Surrogate-model predictions

We ran ML-estimated r2SCAN on the 0 state of Co(i) in rutile SnO2 and found that its diffusion barrier is 0.26 eV. We ran estimated r2SCAN on H(i) in the +1 charge state in In2O3 (bixbyite) and found that its migration enthalpy is 0.87 eV.